Predictions of a model fitted to DFT for real and hypothetical materials (not first-principles results).

Within ML-r²SCAN+rVV10 with HSE06 band edges, a cubic Ir (110) contact on cubic Y2Ti2O7 (110) (remark: this method failed a lab check) is found to have a Schottky barrier Φn of 1.05 eV. Cr4O7 (space group P-1) was studied in ML-r²SCAN+U, where its shear modulus of elasticity equals 113 GPa.